Surrogate-model predictions

With estimated r2SCAN+rVV10, we obtain for tetragonal YB4(100) on cubic BaZrO3(100) (remark: this method failed a lab check: work of separation) a work of interfacial separation of 2 J/m².

Calculations on trigonal SnS2(0001) on rhombohedral B6As(0001) with estimated r2SCAN+rVV10 yield a work of interfacial separation of 1.9 J/m².

With estimated r2SCAN+rVV10, we obtain for hexagonal Zr5Al3C(0001) on trigonal PdTe2(0001) a work of interfacial separation of 2.5 J/m².

Calculations on orthorhombic CaAg(010) on tetragonal NbAs(001) with estimated r2SCAN+rVV10 yield a work of interfacial separation of 2 J/m².

With estimated r2SCAN+rVV10, we obtain for monoclinic Pt3Si(11-1) on tetragonal TiGa3(112) a work of interfacial separation of 3.4 J/m².

With estimated r2SCAN+rVV10, we obtain for hexagonal SrIn2P2(0001) on monoclinic HfSe3(10-1) a work of interfacial separation of 1.1 J/m².

Calculations on cubic Co2MnAl(111) on cubic GaAs(111)B with estimated r2SCAN+rVV10 (remark: this method failed a lab check: work of separation) yield a work of interfacial separation of 3 J/m².

With estimated r2SCAN+rVV10, we obtain for cubic Al(100) on orthorhombic TiGe2(111) a work of interfacial separation of 1.7 J/m².

Calculations on cubic Co(100) on tetragonal TaRu(101) with estimated r2SCAN+rVV10 yield a work of interfacial separation of 5 J/m².

Calculations on cubic MgAg(110) on cubic BAs(110) with estimated r2SCAN+rVV10 (remark: this method failed a lab check: work of separation) yield a work of interfacial separation of 1.6 J/m².

Calculations on cubic Cu(110) on hexagonal Zn(10-10) with estimated r2SCAN+rVV10 yield a work of interfacial separation of 2.9 J/m².

Calculations on Pbcn W2C(010) on R-3m SrCN2(11-20) with estimated r2SCAN+rVV10 (remark: this method failed a lab check: work of separation) yield a work of interfacial separation of 1.6 J/m².

With estimated r2SCAN+rVV10, we obtain for rhombohedral Mo3Te4(10-11) on hexagonal Os(10-10) a work of interfacial separation of 2 J/m².

With estimated r2SCAN+rVV10, we obtain for monoclinic MoO2(100) on orthorhombic PtF4(100) (remark: this method failed a lab check: work of separation) a work of interfacial separation of 2.9 J/m².

With estimated r2SCAN+rVV10, we obtain for tetragonal CoSn2(100) on cubic TiRu(111) a work of interfacial separation of 3.7 J/m².

Calculations on Cr(110) on Ga-ended Ti2GaC(0001) (211 MAX structure) with estimated r2SCAN+rVV10 (remark: this method has passed no lab check, and failed one on pairs that react) yield a work of separation (WoS) of 3.8 J/m².

Calculations on orthorhombic ScGe(001) on TiO2(101) (I4_1/amd) with estimated r2SCAN+rVV10 (remark: this method failed a lab check: work of separation) yield a work of interfacial separation of 1.5 J/m².

Calculations on monoclinic MoTe2(001) on rhombohedral Sb2Te2Se(0001) with estimated r2SCAN+rVV10 (remark: this method failed a lab check: work of separation) yield a work of interfacial separation of 0.3 J/m².

Calculations on orthorhombic ScAlN2(010) [wurtzite (10-10)] on cubic SiC2N4(110) with estimated r2SCAN+rVV10 yield a work of interfacial separation of 0.8 J/m².

With estimated r2SCAN+rVV10, we obtain for cubic Ba3SnO(110) on cubic Gd2O3(110) (remark: this method failed a lab check: work of separation) a work of interfacial separation of 1.3 J/m².

Calculations on P-3m1 Ti2O(0001) on Cmcm BaZnOS(010) with estimated r2SCAN+rVV10 (remark: this method failed a lab check: work of separation) yield a work of interfacial separation of 1.5 J/m².

Calculations on Ce(111) on Ga-ended Ti2GaC(0001) (211 MAX structure) with estimated r2SCAN+rVV10 (remark: this method has passed no lab check, and failed one on pairs that react) yield a work of separation (WoS) of 2.8 J/m².

Calculations on the In(101)/PdCoO2(01−12) (delafossite type) interface with estimated r2SCAN+rVV10 (remark: this method has passed no lab check, and failed one on pairs that react) yield a work of separation (WoS) of 1.5 J/m².

With estimated r2SCAN+rVV10, we obtain for cubic AlAs(111)B on cubic Ge(111) a work of interfacial separation of 1.6 J/m².

Calculations on cubic Co2MnSi(111) on rhombohedral RbDyO2(10-11) with estimated r2SCAN+rVV10 (remark: this method failed a lab check: work of separation) yield a work of interfacial separation of 1.2 J/m².

Calculations on cubic KMnF3(100) on cubic Cu3TaTe4(100) with estimated r2SCAN+rVV10 yield a work of interfacial separation of 0.7 J/m².

With estimated r2SCAN+rVV10, we obtain for cubic PaAs(100) on tetragonal BaS3(100) (remark: this method failed a lab check: work of separation) a work of interfacial separation of 1.9 J/m².

With estimated r2SCAN+rVV10, we obtain for Fm-3m CoSi2(111) on Pc Ag2ZnSiS4(010) (remark: this method failed a lab check: work of separation) a work of interfacial separation of 1.1 J/m².

Calculations on rhombohedral Ni3C(01-12) on tetragonal PdHg(101) with estimated r2SCAN+rVV10 yield a work of interfacial separation of 3 J/m².

Calculations on GaSe(0001) (P-6m2) on tetragonal CaCrO4(100) with estimated r2SCAN+rVV10 yield a work of interfacial separation of 0.3 J/m².

Calculations on tetragonal TiGa3(112) on rhombohedral IrF3(10-14) with estimated r2SCAN+rVV10 (remark: this method failed a lab check: work of separation) yield a work of interfacial separation of 3.1 J/m².

With estimated r2SCAN+rVV10, we obtain for cubic HoRh(100) on tetragonal Ti4O5(001) a work of interfacial separation of 3 J/m².